# ML estimates for real and hypothetical materials (not simulated directly)

Task: estimate the ML-r²SCAN+rVV10 result for Fddd RuGa$_2$(001) deposited on P$\bar{3}$m1 PtTe$_2$(0001) (remark: this method failed a lab check).
Answer: work of separation 1.28 J/m²

Q: What does ML-r²SCAN+rVV10 give for Fm-3m NiSi2(110) on Pnma GeS(001) (remark: this method failed a lab check)?
A: The work of separation is 0.68 J/m².